# Learned estimates of DFT results for possibly hypothetical materials (not simulated directly)

With ML-r2SCAN+rVV10, we obtain for Fd-3m TiW(111) [bcc (111)] on I41/a CaWO4(001) (remark: this method failed a lab check) a separation work of 2.06 J/m2.